Machine-learning estimates, not calculations

According to surrogate r²SCAN+rVV10, Pm-3m ZrRh3(100) on Fd-3m ZrW2(100) has a work of separation of 5.81 J/m².
At the surrogate r²SCAN+rVV10 level, P-43m Cu3VS4(100) on Pnma Ba3GeO(010) shows a work of separation of 1.48 J/m².
According to surrogate r²SCAN+rVV10, fcc palladium (110) deposited on B2 TiTc (111) has a work of separation of 5.39 J/m².
At the surrogate r²SCAN+rVV10 level, P4132 Ta3Al2C(100) on Fm-3m MgS(100) (remark: this method failed a lab check: work of separation) shows a work of separation of 1.33 J/m².